Provenance: each value below was estimated by a machine-learned model emulating the named method, and none was calculated or measured. Some random noise has been added.

Density functional theory with ML-predicted r2SCAN+rVV10 puts the relaxed adhesion energy (work per area to split the interface, minimized over which surface keeps the impurity) for a layer of Ir(111) on a substrate of anti-CdI2-type Ta2C(0001) with 1.7 S atoms per square nanometre sandwiched between them (remark: this method has passed no lab check, and failed one on pairs that react) at 4.81 J/m².
For an overlayer of Re(0001) on MoSi2(001) (molybdenum disilicide structure) with S at a dose of 7.0e14 cm^-2 at the buried interface (remark: this method has passed no lab check, and failed one on pairs that react), the impurity-modified work of separation expected from ML-predicted r2SCAN+rVV10 is 0.8 J/m2.
Density functional theory with ML-predicted r2SCAN puts the work of separation for the Au(111)/RhSi(001) (FeSi structure) junction incorporating 5.5e14 B atoms per square centimetre (remark: not checked against measurements) at 1.6 J/m².
The ML-predicted r2SCAN+rVV10 functional places the work of separation for the Ag(001)/rutile-type MgF2(110) interface with a sheet density of 7.1e14 C atoms per cm² (remark: this method failed a lab check: a work of adhesion's change between two substrates) at about 0.44 J/m².
Checked the ML-predicted r2SCAN interfacial work of separation (both surfaces relaxed, impurity retained by the one that binds it more strongly) for the Au(111)/OsO2(110) (rutile structure) junction incorporating S at an areal density of 6.4 nm^-2 (remark: not checked against measurements) and got about 0.3 J/m².
For the work of separation after relaxation for Pd(001) in contact with fluorite-type CdF2(111) across an interface containing H at 0.67 monolayer coverage (remark: this method failed a lab check: a work of adhesion's change between two substrates), the ML-predicted r2SCAN+rVV10 value is about 0.9 J/m2.
The table lists the ML-predicted r2SCAN relaxed work of separation (impurity left on the energetically preferred surface) for rutile-type RuO2(100) covered first with an amount of Mn equivalent to 2/3 ML and then with Pd(001) (remark: not checked against measurements) as about 2.2 J/m².
For a system consisting of the Ce(111)/rock salt-type ZrC(001) interface after the addition of 8.1 B atoms per square nanometre (remark: not checked against measurements), the ML-predicted r2SCAN separation energy per unit area (after relaxation, impurity kept on the side that minimizes the energy) is about 2.8 J/m².
Checked the ML-predicted r2SCAN relaxed interfacial work of separation for the Au(001)/ReB2(10-10) (rhenium diboride structure) boundary decorated with C impurities at 1.2e15 cm⁻² (remark: not checked against measurements) and got about 0.7 J/m2.
Note that the ML-predicted r2SCAN+rVV10 work of separation (relaxed separated slabs minus the joined interface, per unit area, with the impurity on its preferred side) for the CuZn(110)/ζ-Fe2N-type Mo2C(111) interface with F at 9.5 atoms per nm² (remark: this method has passed no lab check, and failed one on pairs that react) is 0.9 J/m2.
Method: ML-predicted r2SCAN+rVV10; property: work of separation (relaxed, with the impurity staying on whichever surface gives the lower energy); structure: Au(001)/scheelite-type HfGeO4(001) with H impurities at 8.5e14 cm⁻² between film and substrate (remark: this method failed a lab check: a work of adhesion's change between two substrates); value: 0.51 J/m².
Method: ML-predicted r2SCAN; property: work of adhesion (energy per area to part the interface into relaxed surfaces, leaving the impurity where the energy is lower); structure: an overlayer of W(110) on Si-ended 312 MAX-type Ti3SiC2(0001) with 7.4e14 atoms/cm² of Cl at the buried interface (remark: not checked against measurements); value: 0.2 J/m².
For the impurity-modified work of separation of the Pd(001)/TaN-ended tungsten carbide-type TaN(10-11) interface after the addition of B at 2.2 atoms per nm² (remark: this method has passed no lab check, and failed one on pairs that react), ML-predicted r2SCAN+rVV10 yields 3.7 J/m².
What does ML-predicted r2SCAN give for the work of separation (relaxed separated slabs minus the joined interface, per unit area, with the impurity on its preferred side) of the interface between Co(0001) and Y2SiO5(-111) (X2 oxyorthosilicate structure) containing 1.2e15 atoms/cm² of C (remark: not checked against measurements)? 0.6 J/m2.
Estimated impurity-modified work of separation for the Bi(0001)/rock salt-type VC(001) interface with H impurities at 3.9e14 cm⁻² (remark: this method has passed no lab check, and failed one on pairs that react) (ML-predicted r2SCAN+rVV10): about 0.4 J/m2.
For the Ir(111)-on-TiN(110) (rock salt structure) interface carrying Zr at a dose of 2.4e14 cm^-2 (remark: this method has passed no lab check, and failed one on pairs that react), we find the ML-predicted r2SCAN+rVV10 relaxed work of separation (cost per unit area of detaching the film, with the impurity on the more favourable face) to be 3.4 J/m2.
Applied to the W(110)/ZrO2(101) (tetragonal zirconia structure) junction incorporating 1.3e15 N atoms per square centimetre (remark: not checked against measurements), ML-predicted r2SCAN gives the relaxed work of separation (cost per unit area of detaching the film, with the impurity on the more favourable face) as 1.0 J/m².
Using ML-predicted r2SCAN, we find that the relaxed adhesion energy (work per area to split the interface, minimized over which surface keeps the impurity) for Cu(111) bonded to ZrC(001) (rock salt structure) with 0.33 ML of S in between (remark: not checked against measurements) is 0.36 J/m2.
